We used a machine-learned model to estimate what the named method would give for every value below; these are not calculations or measurements. Some random noise has been added.

Question: For CeO2 (Fm-3m) containing one Hf atom in an interstitial position and a vacancy on the Ce sublattice as nearest neighbours, what is the complex binding energy (sum of the two neutral formation energies minus that of the neutral pair) in surrogate HSE06? Answer: 8.77 eV.
Evaluating the relaxed work of separation (impurity left on the energetically preferred surface) for HfO2(110) (polar orthorhombic hafnia structure) coated with TiAl(101), with Cl at 8.9 atoms per nm² at the boundary (remark: not checked against measurements) with surrogate r2SCAN gives 0.62 J/m².
Here the relaxed work of separation (cost per unit area of detaching the film, with the impurity on the more favourable face) for Bi(0001) on Ga2O3(100) (β-gallia structure) with an amount of C equivalent to 2.17 ML where the two meet (remark: this method failed a lab check: a work of adhesion's change between two substrates) is given by surrogate r2SCAN+rVV10 as about 0.4 J/m2.
The short answer is that the surrogate r2SCAN interface segregation energy (referenced to the dopant inside the semiconductor, negative if the best interface site attracts it) for the Ti5Si3/Ge(110) interface with the Cl_i defect (remark: an idealized interface) is -3.53 eV.
If you need the pair binding strength (energy by which the neutral pair lies below its separate neutral constituents) for the Bi_B substitutional defect with a single Al interstitial as its nearest neighbour in cubic BN, surrogate HSE06 gives -0.1 eV.
Surrogate HSE06 puts the total vacancy-dopant binding energy for a cluster of two Ga and two As substituted next to a vacancy in Si (Fd-3m) (remark: all defects neutral) at about 6.2 eV.
Within surrogate HSE06, the trap binding energy (last interstitial only, all species neutral, positive if trapped) for one Zr atom in an interstitial position bound to the vacancy-dopant cluster SnV in germanium comes to 2.6 eV.
For reference, the surrogate r2SCAN best-site segregation energy (interface minus semiconductor interior) for S on a host lattice site where Y5Ge3 meets Si(111) (remark: an idealized interface) is -4.0 eV.
Next is the PdSi/Ge(001) interface with an extra F atom between lattice sites (remark: an idealized interface), where surrogate r2SCAN puts the dopant segregation energy (best interface site relative to the semiconductor interior, negative if the interface is preferred) at -0.7 eV.
Entry for substitutional As at the boundary between Si(001) and a film of PtIn2 (remark: an idealized interface): surrogate r2SCAN minimum segregation energy (interface minus semiconductor interior, at the most favourable site) = -0.53 eV.
Based on surrogate HSE06, the binding energy (neutral pair relative to its separate neutral parts, positive if bound) for a pair of adjacent defects in silicon comprising one F atom in an interstitial position and the Mg-on-Si substitution is estimated at 1.9 eV.
If you need the binding energy (separated minus paired, all defects neutral) for a defect pair in SiGe, ordered as zinc blende (the real alloy is random) with Ca substituting for Si next to Ru substituting for Si, surrogate HSE06 gives 0.5 eV.
The interface segregation energy (lowest-energy interface site minus semiconductor bulk site) for one Ti atom in an interstitial position placed at the PdGa5-on-Si(001) interface (remark: an idealized interface), according to surrogate r2SCAN, is about -1.2 eV.
Based on surrogate r2SCAN, the dopant segregation energy (best interface site relative to the semiconductor interior, negative if the interface is preferred) for interstitial W placed at the Rh (fcc)-on-Si(001) interface (remark: an idealized interface) is estimated at about -2.7 eV.
The defect binding energy (pair and separate parts all uncharged, positive means bound) for the nearest-neighbour pair of Zn at an interstitial site and an extra Hf atom between lattice sites in SiGe, ordered as zinc blende (the real alloy is random), according to surrogate HSE06, is 0.8 eV.
For the relaxed separation work for the Ti(0001)/YF3(001) (β-YF3 structure) interface with H at a coverage of 0.75 ML (remark: this method failed a lab check: a work of adhesion's change between two substrates), the surrogate r2SCAN+rVV10 value is 1.17 J/m².
According to surrogate r2SCAN, the relaxed interfacial work of separation for Bi(0001) bonded to ζ-Fe2N-type Mo2C(111) with C at an areal density of 5.4 nm^-2 in between (remark: not checked against measurements) equals 0.9 J/m2.
With surrogate HSE06, the interstitial trapping energy for interstitial N added to the vacancy-dopant cluster Bi3V in Ge (Fd-3m) (remark: all defects neutral) is 1.2 eV.
